Estimated by a model fitted to DFT

estimated r²SCAN+rVV10 predicts that Ba(110) on NaF(110) (rock salt structure) (remark: this method failed a lab check: a work of adhesion's change between two substrates) has a work of separation W_sep of 0.54 J/m². estimated r²SCAN+rVV10 gives bcc Li(110) on a cubic FeNi3(111) substrate a work of separation W_sep of 2.31 J/m². estimated r²SCAN+rVV10 gives cubic HoTe(100) on a scheelite-type SrZnF4(001) substrate (remark: this method failed a lab check: work of separation) a work of separation W_sep of 1.05 J/m². estimated r²SCAN+rVV10 predicts that β-FeSi2(110) on a trigonal Tm2O2S(0001) substrate has a work of separation W_sep of 1.82 J/m². estimated r²SCAN+rVV10 predicts that rock-salt PaN(111) on a cubic LaPb3(100) substrate has a work of separation W_sep of 2.17 J/m². estimated r²SCAN+rVV10 predicts that tetragonal WSi2(110) on a hexagonal Cd(10-11) substrate has a work of separation W_sep of 1.97 J/m². estimated r²SCAN+rVV10 gives wurtz-stannite Cu2CdSiS4(010) on a hexagonal AlN(10-10) substrate a work of separation W_sep of 0.79 J/m². estimated r²SCAN+rVV10 gives C15 LuIr2(100) on a cubic MgAu(110) substrate a work of separation W_sep of 2.74 J/m².